Surrogate-model predictions

Ga_In-Se_O in cubic diindium trioxide was studied in ML-estimated HSE06 (remark: shallow levels aren't counted), where its (2+/0) level relative to the valence band maximum equals 1.45 eV.
Within ML-HSE06, Ga_P-C_i in zinc-blende indium monophosphide (remark: shallow levels aren't counted) is found to have a (2+/+) level relative to the valence band maximum of 0.35 eV.
B_Zr-La_Zr in zircon-type ZrSiO4 was studied in surrogate HSE06 (remark: shallow levels aren't counted), where its (+/0) level relative to the valence band maximum equals 0.39 eV.
Within ML-predicted HSE06, Si_F-Sn_Ca in calcium difluoride in Fm-3m (remark: shallow levels aren't counted) is found to have a (7+/5+) level relative to the valence band maximum of 2.81 eV.
Ga_Al-P_O in theta-aluminum(III) oxide was studied in surrogate HSE06 (remark: shallow levels aren't counted), where its (4+/3+) level relative to the valence band maximum equals 0.35 eV.
C_i-Na_i in α-quartz silicon(IV) oxide was studied in ML-predicted HSE06 (remark: shallow levels aren't counted), where its (2+/+) level relative to the valence band maximum equals 2.29 eV.
B_C-Cr_i in diamond (carbon) was studied in ML-estimated HSE06 (remark: shallow levels aren't counted), where its (0/-) level relative to the valence band maximum equals 5.04 eV.
Nb_B-V_N in c-boron nitride was studied in ML-HSE06 (remark: shallow levels aren't counted), where its (3+/2+) level relative to the valence band maximum equals 1.22 eV.
Ti_In-V_Ga in CuAu-I ordered In0.5Ga0.5As (alloy with ordered site occupancy) was studied in estimated HSE06 (remark: shallow levels aren't counted), where its (-/2-) level relative to the valence band maximum equals 0.34 eV.
Zn_i-Zn_i in zincite (zinc monoxide) was studied in estimated HSE06 (remark: shallow levels aren't counted), where its (4+/2+) level relative to the valence band maximum equals 1.99 eV.
Within ML-estimated HSE06, Na_Ga-Ti_Ga in zinc-blende gallium monoarsenide (remark: shallow levels aren't counted) is found to have a (-/2-) level relative to the valence band maximum of 1.31 eV.
Within surrogate HSE06, Cl on Ge's site next to interstitial O in diamond-cubic Ge in Fd-3m (remark: shallow levels aren't counted) is found to have a (2+/+) level relative to the valence band maximum of 0.12 eV.